These calculated values have been blurred a little, so none is exact.

Here the conduction band offset E$_{c}$(BiITe) − E$_{c}$(WSeS) for BiITe on WSeS is given by approximate r2SCAN+rVV10 with HSE06 band edges as about -0.7 eV.
The entry for PbFI on In2Se3-oct records the approximate r2SCAN+rVV10 with HSE06 band edges conduction band offset E$_{c}$(PbFI) − E$_{c}$(In$_{2}$Se$_{3}$-oct) as 1.4 eV.
For monolayer BN stacked on monolayer MgBr$_{2}$, the conduction band offset E$_{c}$(BN) − E$_{c}$(MgBr$_{2}$) at the approximate r2SCAN+rVV10 with HSE06 band edges level of theory is 1.28 eV.
Evaluating the conduction band offset E$_{c}$(SnS$_{2}$) − E$_{c}$(In$_{2}$Se$_{3}$-tet) for SnS2 on In2Se3-tet with approximate r2SCAN+rVV10 with HSE06 band edges gives -0.50 eV.
Checked the approximate r2SCAN+rVV10 with HSE06 band edges conduction band offset E$_{c}$(WTeS) − E$_{c}$(PtSeS) for monolayer WTeS stacked on monolayer PtSeS and got about 0.44 eV.
At the approximate r2SCAN+rVV10 with HSE06 band edges level, the conduction band offset E$_{c}$(CdBr$_{2}$) − E$_{c}$(HfS$_{2}$) for CdBr2 on HfS2 is 1.35 eV.
The value we adopt for the approximate r2SCAN+rVV10 with HSE06 band edges conduction band offset E$_{c}$(BiOI) − E$_{c}$(HfNCl) of BiOI on HfNCl is about -0.8 eV.
Approximate r2SCAN+rVV10 with HSE06 band edges | monolayer CF stacked on monolayer MgAl$_{2}$Se$_{4}$ | conduction band offset E$_{c}$(CF) − E$_{c}$(MgAl$_{2}$Se$_{4}$) | -0.5 eV
The approximate r2SCAN+rVV10 with HSE06 band edges functional places the conduction band offset E$_{c}$(GaSe) − E$_{c}$(HfNCl) for GaSe on HfNCl at about 0.39 eV.
With approximate r2SCAN+rVV10 with HSE06 band edges, the conduction band offset E$_{c}$(InOCl) − E$_{c}$(InSe) for InOCl on InSe is about -0.6 eV.
Turning to monolayer MoO$_{3}$ stacked on monolayer MgAl$_{2}$S$_{4}$ (remark: unreliable, as it has next to no gap), the approximate r2SCAN+rVV10 with HSE06 band edges conduction band offset E$_{c}$(MoO$_{3}$) − E$_{c}$(MgAl$_{2}$S$_{4}$) amounts to about -1.91 eV.
